Estimated by a model fitted to DFT

Q: What does surrogate HSE06 give for the Ba_Si-C_i pair in 4H-SiC?
A: The binding energy (positive if they attract) (Fermi level at the conduction band's bottom) is 0.15 eV.

Task: estimate the ML-HSE06 result for Te on Ge's site next to interstitial N in germanium.
Answer: pair binding energy (Te_Ge(+2) + N_i(-1) → Te_Ge–N_i(+1)) 1.09 eV

Task: estimate the surrogate HSE06 result for an Y atom occupying a Hf site paired with an extra, interstitial Fe atom in monoclinic HfO2.
Answer: pair binding energy (Y_Hf(-1) + Fe_i(-1) → Y_Hf–Fe_i(-2)) 0.05 eV

Task: estimate the surrogate HSE06 result for the Zn_Zr-V_Zr complex in HfZrO4 (Pc) (an ordered alloy).
Answer: stabilization energy of the pair in Zn_Zr(0) + v_Zr(0) → Zn_Zr–v_Zr(0) 1.37 eV

Task: estimate the ML-estimated HSE06 result for the Lu_In-N_P complex in zinc-blende InP (F-43m).
Answer: binding energy (positive if they attract) (Fermi level at the valence band's top) 0.32 eV

Q: What does estimated HSE06 give for the first-neighbour pair formed by one Mn atom in an interstitial position and one Ti atom in place of a host Al atom in wurtzite AlN?
A: The complex binding energy, Ti_Al(0) + Mn_i(0) → Ti_Al–Mn_i(0) is 0.89 eV.

Q: What does surrogate HSE06 give for a complex of a single C atom replacing O and one Na atom in place of a host Ga atom at nearest-neighbour separation in monoclinic Ga2O3?
A: The complex binding energy, C_O(0) + Na_Ga(-2) → C_O–Na_Ga(-2) is -0.55 eV.

Q: What does ML-estimated HSE06 give for the nearest-neighbour configuration of one As atom in place of a host C atom and an interstitial Be atom in cubic diamond (C)?
A: The energy released by the reaction As_C(+1) + Be_i(0) → As_C–Be_i(+1) is 0.21 eV.

Task: estimate the ML-predicted HSE06 result for a nearest-neighbor pair of interstitial zinc and substitutional molybdenum on the zinc sublattice in wurtzite ZnO.
Answer: pair binding energy at total charge +2 0.19 eV

Task: estimate the estimated HSE06 result for the N_O substitutional defect as a nearest neighbour of Ta occupying one Sn site in litharge-type SnO.
Answer: binding energy when E_F lies at the valence band's top 0.43 eV

Task: estimate the ML-predicted HSE06 result for Mg on Si's site next to interstitial Cl in Si-I.
Answer: complex binding energy for total charge +1 1.53 eV

Q: What does estimated HSE06 give for a complex of carbon substituting for silicon and a sodium atom at an interstitial site in zinc-blende SiGe (F-43m) (an ordered alloy)?
A: The binding energy for E_F pinned at the conduction band's bottom is 0.03 eV.

Q: What does ML-predicted HSE06 give for Ge substituting for Zr in the first coordination shell of Lu at a site normally held by Zr in monoclinic ZrO2?
A: The pair binding energy at total charge 0 is 0.51 eV.

Q: What does ML-HSE06 give for F substituting for O directly beside B occupying one Sn site in rutile SnO2?
A: The pair binding energy (B_Sn(-1) + F_O(+1) → B_Sn–F_O(0)) is 1.15 eV.

Q: What does ML-estimated HSE06 give for Hf on Si's site next to In on Si's site in β-Si3N4?
A: The equilibrium binding energy at the conduction band's bottom is -0.75 eV.

Task: estimate the surrogate HSE06 result for Zn on Al's site next to interstitial Cl in alpha-Al2O3.
Answer: binding energy (positive if they attract) (Fermi level at mid-gap) 0.43 eV

Q: What does ML-predicted HSE06 give for the Sn_In-H_i complex in InGaZnO4 (P2/m) (an ordered alloy)?
A: The energy lowering upon pairing, Sn_In(+1) + H_i(+1) → Sn_In–H_i(+2) is -0.39 eV.

Task: estimate the surrogate HSE06 result for Ni on B's site next to interstitial Cu in cubic BN.
Answer: neutral binding energy 5 eV

Task: estimate the ML-predicted HSE06 result for C on the Ce site next to Sn at a Ce site in ceria (CeO2) (Fm-3m).
Answer: pair binding energy (C_Ce(-2) + Sn_Ce(0) → C_Ce–Sn_Ce(-2)) 0.53 eV

Task: estimate the ML-estimated HSE06 result for the Cl interstitial as a nearest neighbour of substitutional Si on the As site in cubic BAs (F-43m).
Answer: binding energy (positive if they attract) (between neutral defects) 2.05 eV

Q: What does ML-predicted HSE06 give for In substituting for Ge beside Hf in place of one Ge atom in α-quartz GeO2 (P3121)?
A: The binding energy (positive if they attract) (Hf_Ge(0) + In_Ge(+1) → Hf_Ge–In_Ge(+1)) is 0.42 eV.

Q: What does ML-estimated HSE06 give for the nearest-neighbour configuration of substitutional Mg on the Zn site and substitutional Y on the Zn site in zinc-blende ZnSe?
A: The pair binding energy at total charge +1 is 0.05 eV.

Q: What does ML-estimated HSE06 give for the Nb_Ga-H_i pair in zinc-blende GaAs?
A: The Fermi-level-dependent binding energy at the conduction band's bottom is 0.59 eV.

Q: What does surrogate HSE06 give for substitutional Fe on the La site immediately neighbouring the Zn_La substitutional defect in hexagonal La2O3?
A: The association energy for Fe_La(-1) + Zn_La(-1) → Fe_La–Zn_La(-2) is 0.19 eV.